Machine-learning estimates, not calculations

Crystal & Theory & Remark & Ideal work of separation (W_sep) [J/m2] \\
\hline
TaN (101̄0) (P6̄m2)/cubic ScPtSb (110) junction & surrogate r²SCAN+rVV10 & this method failed a lab check: work of separation & 1.41 \\
L12 NbRh₃ (110)/cubic MgAl₂O₄ (111) junction & surrogate r²SCAN+rVV10 & this method failed a lab check: work of separation & 2.87 \\
TiSi₂ (010) (Cmcm)/tetragonal Fe₂B (001) junction & surrogate r²SCAN+rVV10 & - & 4.93 \\
P6/mmm NbB2(0001) on F-43m BeTe(111)B & surrogate r²SCAN+rVV10 & this method failed a lab check: work of separation & 2.23 \\
P4/mmm CoPt(101) on P-3m1 ZrTe2(0001) & surrogate r²SCAN+rVV10 & - & 1.03 \\
cubic MgAu (111)/orthorhombic AgCuS (001) junction & surrogate r²SCAN+rVV10 & this method failed a lab check: work of separation & 2.02 \\
fcc Al (110)/orthorhombic CaTiO₃ (001) junction & surrogate r²SCAN+rVV10 & this method failed a lab check: work of separation & 1.52 \\
tetragonal ZnGeAs₂ (110)/orthorhombic BaCO₃ (001) junction & surrogate r²SCAN+rVV10 & - & 0.32 \\
cubic ScAl₃ (100)/L12 VIr₃ (110) junction & surrogate r²SCAN+rVV10 & - & 5.32 \\
AlB2-type ThNi₂ (101̄0)/bcc Cs (100) junction & surrogate r²SCAN+rVV10 & - & 1.09 \\
monoclinic ZrTe₃ (001)/hexagonal Zr₅Al₃C (101̄0) junction & surrogate r²SCAN+rVV10 & - & 1.5 \\
tetragonal PdHg (101)/tetragonal CuAl₂ (211) junction & surrogate r²SCAN+rVV10 & - & 2.53 \\
B20 PdGa (100)/tetragonal Ta₄N₅ (001) junction & surrogate r²SCAN+rVV10 & - & 1.81 \\
cubic ScF₃ (100)/defect chalcopyrite ZnIn₂Se₄ (100) junction & surrogate r²SCAN+rVV10 & - & 0.5 \\
hexagonal YB₂ (101̄1)/cubic SrO (100) junction & surrogate r²SCAN+rVV10 & this method failed a lab check: work of separation & 0.83 \\
cubic Ir (110)/tetragonal Sm₂O₂Te (103) junction & surrogate r²SCAN+rVV10 & this method failed a lab check: work of separation & 2.17 \\